Within ML-r2SCAN with hybrid band edges, the CaS/InGaSb₂ insulator-semiconductor interface (remark: a learned potential made the glass; this method failed a lab check) is found to have an electron barrier height of 2.14 eV.
the Sc₀.₈Zr₀.₂O₁.₁₆N₀.₂₉/1L-WSe₂ insulator-semiconductor interface was studied in ML-r2SCAN with hybrid band edges (remark: a learned potential made the glass; this method failed a lab check), where its electron barrier height equals 1.74 eV.
Within ML-r2SCAN with hybrid band edges, the Mg₀.₉Ge₀.₁O₁.₁/Ga₂AsP insulator-semiconductor interface (remark: a learned potential made the glass; this method failed a lab check) is found to have an electron barrier height of 1.04 eV.
amorphous Ge0.7Zr0.3O2 on SiGe was studied in ML-r2SCAN with hybrid band edges (remark: a learned potential made the glass; this method failed a lab check), where its electron barrier height equals 1.25 eV.